All values below are estimates from a machine-learned model of what the named method would give, not calculations or measurements. Some random noise has been added.

The dopant segregation energy for the Os (hcp)/Si(111) interface with Pt at an interstitial site (remark: an idealized interface), according to ML-estimated r2SCAN meta-GGA, is -1.3 eV.
Modelling Te on a host lattice site at the Si(110) face beneath a layer of Cr3Si (remark: an idealized interface) with ML-estimated r2SCAN meta-GGA, one finds that the segregation energy (best interface site versus semiconductor bulk, negative values favour pile-up) is -1.83 eV.
ML-estimated HSE06 hybrid DFT predicts the binding energy (positive if they attract) (between neutral defects) for the (Li_{i} + Br_{Se}) complex in 2H-tungsten(IV) selenide to be 0.84 eV.
With exchange and correlation described by ML-estimated r2SCAN+rVV10, the film-substrate work of separation (including relaxation, with the impurity remaining on the surface where it is more stable) for Pd(111) in contact with ZrO2(101) (tetragonal zirconia type) across an interface containing 6.6 atoms/nm² of F (remark: this method failed a lab check: a work of adhesion's change between two substrates) is 1.4 J/m².
For reference, the ML-estimated HSE06 hybrid DFT capture energy (drop in energy on adding one neutral interstitial to the neutral cluster) for a vacancy with two B on neighbouring lattice sites in silicon with interstitial Pt attached is 4.9 eV.
Q: What is the ML-estimated r2SCAN meta-GGA segregation energy (minimum dopant energy over interface sites minus its energy within the semiconductor) for the O interstitial at the plane of contact between a-Al0.8Y0.2O1.5 and Ge(100) (remark: an idealized interface; a learned potential made the glass)? A: about -0.3 eV.
What does ML-estimated HSE06 hybrid DFT give for the E_bind for neutral pair from neutral constituents (positive means attraction) of the (Ag_i + Pt_i) complex in 2H-tungsten diselenide (P6_3/mmc, no. 194)? 0.82 eV.
